| crystal | functional | remark | Schottky barrier height for electrons [eV] |
|---|---|---|---|
| monolayer MoTe2 on Al(100) | ML-r2SCAN+rVV10 with HSE06 band edges | this method failed a lab check | 0.63 |
| monolayer phosphorene on Ni(111) | ML-r2SCAN+rVV10 with HSE06 band edges | this method failed a lab check | 0.57 |
| monolayer ZrS$_2$/Re(10$\bar{1}$0) | ML-r2SCAN+rVV10 with HSE06 band edges | this method failed a lab check | 0.69 |
| monolayer GaS/Al(100) | ML-r2SCAN+rVV10 with HSE06 band edges | this method failed a lab check | 0.84 |
| monolayer PtTe2 on NiTe2 | ML-r2SCAN+rVV10 with HSE06 band edges | this method failed a lab check | 0.63 |
| monolayer MoSe$_2$/CoSi$_2$(111) | ML-r2SCAN+rVV10 with HSE06 band edges | this method failed a lab check | 1.23 |
| monolayer Bi2Se3 on Ti(0001) | ML-r2SCAN+rVV10 with HSE06 band edges | this method failed a lab check | -0.41 |
| monolayer ZrNCl on Pt(111) | ML-r2SCAN+rVV10 with HSE06 band edges | this method failed a lab check | 0.64 |